# Values estimated by a neural network for possibly hypothetical materials (not simulated directly)

At the ML-r2SCAN level, amorphous Ge40Sc36Sr21Ti3 oxide (remark: a learned potential made the glass) shows an estimated electronic band gap taking tail states into account of 3.9 eV.

According to ML-r2SCAN, an isolated Cr solute atom in face-centered cubic metallic silver has a solution energy relative to the elemental solute of 0.7 eV.